# Surrogate-model predictions (not calculations)

When Sr<sub>4</sub>Ru<sub>2</sub>S<sub>9</sub> in P-31c is calculated with ML-HSE06, the ion-clamped dielectric constant is 7.3.
We ran ML-HSE06 on Ba2TaVCr2Mo2O18 in R3 and found that its ion-clamped dielectric constant is 4.0.
When NaCuU<sub>2</sub>V<sub>2</sub>O<sub>12</sub> in P2<sub>1</sub> is calculated with ML-PBEsol+U, the ion-clamped dielectric constant is 4.5.
We ran ML-r²SCAN and r²SCAN+rVV10 on MgCdTeS in P3m1 and found that its ion-clamped dielectric constant is 5.5.